amorphous Sn79Ga15Zn6 oxide / ML-r²SCAN+rVV10 (remark: a learned potential made the glass) / ΔE_form: -1.8 eV atom⁻¹
glassy Si-La-Ba-O-N (cation ratio Si:La:Ba = 56:36:8, N/(N+O) = 0.11) / ML-r²SCAN+rVV10 (remark: a learned potential made the glass) / ΔE_form: -3.1 eV atom⁻¹
glassy Si–Te–Se–S (53 at.% Si, 17 at.% Te, 9 at.% Se and 21 at.% S) / ML-r²SCAN+rVV10 (remark: a learned potential made the glass) / ΔE_form: -0.2 eV atom⁻¹
glassy Ge–Sb–Te (39 at.% Ge, 33 at.% Sb and 28 at.% Te) / ML-r²SCAN+rVV10 (remark: a learned potential made the glass) / ΔE_form: 0.1 eV atom⁻¹
glassy In0.67Sr0.24Ga0.09Ox / ML-r²SCAN+rVV10 (remark: a learned potential made the glass) / ΔE_form: -2.1 eV atom⁻¹
glassy Hf–Te–Se–S (18 at.% Hf, 5 at.% Te, 60 at.% Se and 17 at.% S) / ML-r²SCAN+rVV10 (remark: a learned potential made the glass) / ΔE_form: -0.7 eV atom⁻¹
glassy Sn–Ge–Sb–Te (12 at.% Sn, 58 at.% Ge, 8 at.% Sb and 22 at.% Te) / ML-r²SCAN+rVV10 (remark: a learned potential made the glass) / ΔE_form: 0.1 eV atom⁻¹
glassy Ga–Te–Se (4 at.% Ga, 89 at.% Te and 7 at.% Se) / ML-r²SCAN+rVV10 (remark: a learned potential made the glass) / ΔE_form: 0.1 eV atom⁻¹
amorphous La65Hf19Al16 oxynitride with 11% N / ML-r²SCAN+rVV10 (remark: a learned potential made the glass) / ΔE_form: -3.4 eV atom⁻¹
amorphous Zn52La28Ge20 oxide / ML-r²SCAN+rVV10 (remark: a learned potential made the glass) / ΔE_form: -2.3 eV atom⁻¹
amorphous Te57Nb36Bi7 oxide / ML-r²SCAN+rVV10 (remark: a learned potential made the glass) / ΔE_form: -1.8 eV atom⁻¹
amorphous Ni94Si6 oxide / ML-r²SCAN+rVV10 (remark: a learned potential made the glass) / ΔE_form: -1.5 eV atom⁻¹
glassy Hf0.66Ba0.18La0.16Ox / ML-r²SCAN+rVV10 (remark: a learned potential made the glass) / ΔE_form: -3.7 eV atom⁻¹
amorphous Al60Mg40 oxynitride with 17% N / ML-r²SCAN+rVV10 (remark: a learned potential made the glass) / ΔE_form: -2.8 eV atom⁻¹
glassy silicon-carbon (95 at.% Si and 5 at.% C, mass density 2.458 g cm⁻³) / ML-r²SCAN+rVV10 (remark: a learned potential made the glass) / ΔE_form: 0.3 eV atom⁻¹
glassy WTiOx (W:Ti = 88:12) / ML-r²SCAN+rVV10 (remark: a learned potential made the glass) / ΔE_form: -2.3 eV atom⁻¹
glassy Hf0.52Nb0.48Ox / ML-r²SCAN+rVV10 (remark: a learned potential made the glass) / ΔE_form: -3.3 eV atom⁻¹
melt-quenched amorphous Fe–Ti–B (68 at.% Fe, 11 at.% Ti and 21 at.% B) / ML-DFT-r2SCAN (remark: a learned potential made the glass) / ΔE_form: 0.0 eV atom⁻¹
glassy Si0.48K0.38P0.14Ox / ML-r²SCAN+rVV10 (remark: a learned potential made the glass) / ΔE_form: -2.7 eV atom⁻¹
amorphous Ta47Ni28Al25 oxide / ML-r²SCAN+rVV10 (remark: a learned potential made the glass) / ΔE_form: -2.8 eV atom⁻¹
amorphous Al82Si18 oxynitride with 11% N / ML-r²SCAN+rVV10 (remark: a learned potential made the glass) / ΔE_form: -2.9 eV atom⁻¹
glassy Al0.39Si0.31K0.19Ca0.11Ox / ML-r²SCAN+rVV10 (remark: a learned potential made the glass) / ΔE_form: -3.1 eV atom⁻¹
melt-quenched amorphous Bi–Ga (83 at.% Bi and 17 at.% Ga) / ML-r²SCAN+rVV10 (remark: a learned potential made the glass) / ΔE_form: 0.1 eV atom⁻¹
glassy Sn0.68Ga0.23Hf0.09Ox / ML-r²SCAN+rVV10 (remark: a learned potential made the glass) / ΔE_form: -2.0 eV atom⁻¹